| compound | theory | valence-band edge of MgTi2O5 above that of CaO [eV] |
|---|---|---|
| orthorhombic magnesium dititanate (001)/cubic calcium oxide (100) heterojunction | ML-r2SCAN+rVV10 with HSE06 band edges | -0.7 |